Machine-learning estimates, not calculations

With estimated hybrid DFT (HSE06), we obtain for F on O's site next to interstitial K in α-quartz SiO2 (P3221) (remark: shallow levels aren't counted) a trap level E$_t$ − E$_v$ (2-/0) of 7.47 eV.
With ML-estimated hybrid DFT (HSE06), we obtain for Zr migration by the interstitial mechanism in ZnTe (F-43m) (zinc-blende, charge +1) a migration barrier of 1.64 eV.
Calculations on interstitial Be next to interstitial O in HfO2 (Pca21) with ML-predicted hybrid DFT (HSE06) (remark: shallow levels aren't counted) yield a trap level E$_t$ − E$_v$ (2+/3+) of 0.39 eV.
With surrogate hybrid DFT (HSE06), we obtain for O on N's site next to Si on N's site in wurtzite AlN (P63mc) an association energy ((O$_{N}$–Si$_{N}$)$^{4+}$ from O$_{N}^{+}$ + Si$_{N}^{3+}$, positive means attraction) of -1.09 eV.